Read every value below as a machine-learned estimate of what the stated method would give, not as a calculation or measurement. Some random noise has been added.

Note on the cobalt–vacancy pair in diamond cubic silicon: binding energy (positive if they attract) (between neutral defects) with surrogate HSE06 is about 2.58 eV.
For the Ga_Si substitutional defect located at the Si (110)/ScSn2 boundary (remark: an idealized interface), the surrogate r²SCAN segregation energy per dopant atom is about -0.7 eV.
For the Taᵢ–Se_N complex in AlN, the binding energy (positive if they attract) (between neutral defects) expected from surrogate HSE06 is -0.53 eV.
The surrogate HSE06 result for the binding energy (positive if they attract) (between neutral defects) of the Sn-O pair (Sn(La)–O(i)) in hexagonal La2O3 is 3.66 eV.
According to surrogate HSE06, the binding energy (positive if they attract) (between neutral defects) for Si-site Ti paired with a vacancy on the N sublattice (TiSi–VN) in sinoite (N2OSi2) equals 1.8 eV.
The short answer is that the surrogate r2SCAN+rVV10 relaxed work of separation (cost per unit area of detaching the film, with the impurity on the more favourable face) for the Rh (111)-on-Sr-ended SrHfO3 (101) interface carrying B at an areal density of 9.0 nm^-2 (remark: this method failed a lab check: a work of adhesion's change between two substrates) is 2.6 J/m^2.
Within surrogate r2SCAN+rVV10, the work of separation (relaxed separated slabs minus the joined interface, per unit area, with the impurity on its preferred side) for 4H-type SiC (11-20) covered first with 7.5 atoms/nm² of N and then with CuAu (101) (remark: this method failed its lab check) comes to about 1.4 J/m^2.
Surrogate HSE06 binding energy for neutral pair from neutral constituents (isolated defects minus complex) for a P–Fe defect pair (P(Ge)–Fe(i)) in diamond-cubic germanium: about 0.9 eV.
With exchange and correlation described by surrogate HSE06, the E_bind (neutral defects, > 0 is attractive) for Au on Ge's site next to interstitial vanadium in diamond-cubic Ge (Fd-3m) is 1.8 eV.
Going by surrogate r²SCAN, the segregation energy (minimum dopant energy over interface sites minus its energy within the semiconductor) for one Pt atom in an interstitial position placed at the ScSb (relaxed from COD 1527139)-on-Ge (100) interface (remark: an idealized interface) should be -2.80 eV.
Applied to vanadium on Si's site next to interstitial F in diamond cubic Si (Fd-3m), surrogate HSE06 gives the binding energy (positive if they attract) (between neutral defects) as 2.3 eV.
Modelling Se on the Si sublattice at an interface site in the ZrCu5/Si (111) stack (remark: an idealized interface) with surrogate r²SCAN, one finds that the segregation energy per atom (most stable interface position minus a position inside the semiconductor) is -2.1 eV.
